Values estimated by a neural network for possibly hypothetical materials

Crystal, Space group, Functional, Result
orthorhombic Zr₁₂MnBi₄Mo, Cmcm, ML-r2SCAN, Drude plasma frequency 1.98 eV
orthorhombic Nb₆Zn₆NiAg₁₁, Pbam, ML-r2SCAN, Drude plasma frequency 3.67 eV
orthorhombic MnNi₃, Cmmm, ML-r2SCAN, Drude plasma frequency 6.08 eV
monoclinic Sn₅Ca, Cm, ML-r2SCAN, Drude plasma frequency 5.23 eV
tetragonal Pt₉Tl₂Ni, P4/mmm, ML-r2SCAN, Drude plasma frequency 3.66 eV
tetragonal TbCrSi, P4/nmm, ML-r2SCAN, Drude plasma frequency 2.21 eV
Ca12Zn6Ga, Im-3, ML-r2SCAN, Drude plasma frequency 2.25 eV
orthorhombic HPt₂Ge, Cmcm, ML-r2SCAN, Drude plasma frequency 5.14 eV
tetragonal Ta₅Ir₆Rh₉, P4/mmm, "ML-r2SCAN, from the Fermi surface", ⟨ω_p⟩ 4.66 eV
tetragonal MgPt₃Zn₂, P4/mmm, ML-r2SCAN, Drude plasma frequency 7.05 eV
hexagonal BaAuAl, P6₃/mmc, ML-r2SCAN, Drude plasma frequency 4.25 eV
monoclinic Pd₁₄CuAu, P2₁, ML-r2SCAN, Drude plasma frequency 4.58 eV